Throughout this document, values are a machine-learned model's estimates of what the named functional would produce, not calculations or measurements. Some random noise has been added.

What does ML-predicted HSE06 give for the neutral binding energy (referenced to the two isolated neutral defects, positive if pairing is favoured) of Pt on the Ga sublattice directly beside an extra Al atom between lattice sites in GaAs (F-43m)? 2.1 eV.
The neutral-pair binding energy that ML-predicted HSE06 assigns to the Au_i defect and the Co_Hf substitutional defect side by side in HfSiO4 (I41/amd) is about 3.24 eV.
The predicted pair binding energy for the 1NN complex of Zr at an interstitial site with the Sb_N substitutional defect in wurtzite GaN (remark: all defects neutral), using ML-predicted HSE06, is about 0.6 eV.
For the neutral-state binding energy for the Ta interstitial adjacent to Hf at an interstitial site in θ-Al2O3, the ML-predicted HSE06 value is about 1.3 eV.
Q: What is the ML-predicted HSE06 binding energy (neutral pair relative to its separate neutral parts, positive if bound) for an interstitial Na atom paired with an interstitial Cr atom at nearest-neighbour distance in polar orthorhombic HfO2? A: 1.0 eV.
For the neutral complex binding energy of a defect pair in bixbyite Sc2O3 with one S atom in place of a host O atom next to interstitial Zr, ML-predicted HSE06 yields 0.7 eV.
Modelling F occupying one O site paired with an interstitial Sc atom at nearest-neighbour distance in Cu2O (Pn-3m) with ML-predicted HSE06, one finds that the binding energy (neutral pair relative to its separate neutral parts, positive if bound) is 2.3 eV.
This section concerns an interstitial Pt atom next to P substituting for Y in Y2O3 (Ia-3), whose neutral binding energy (referenced to the two isolated neutral defects, positive if pairing is favoured) in ML-predicted HSE06 is about 3.32 eV.
Q: What is the ML-predicted HSE06 association energy (energy released on pairing, with all species neutral) for the nearest-neighbour pair of a single Al atom replacing Zr and Ba on the Si sublattice in ZrSiO4? A: 0.98 eV.
Note on Bi occupying one O site as a nearest neighbour of Sc at an interstitial site in polar orthorhombic HfO2: binding energy (cost of moving the two defects far apart, all species neutral) with ML-predicted HSE06 is 2.7 eV.
In ML-predicted HSE06, the binding energy (separated minus paired, all defects neutral) associated with the first-neighbour pair formed by substitutional P on the Hf site and Y substituting for Hf in Hf0.5Zr0.5O2 in hafnia's polar orthorhombic form, with Hf and Zr in alternate (001) planes is about 4.88 eV.
This section concerns anatase TiO2 with an extra Sc atom between lattice sites sitting right next to Bi occupying one O site, whose pairing energy (isolated neutral defects minus neutral pair, positive if bound) in ML-predicted HSE06 is about 2.0 eV.
For the Mo-on-B substitution in the first coordination shell of Pd at an interstitial site in bulk hexagonal BN, the binding energy (energy released when two neutral defects form a neutral pair) expected from ML-predicted HSE06 is 1.7 eV.
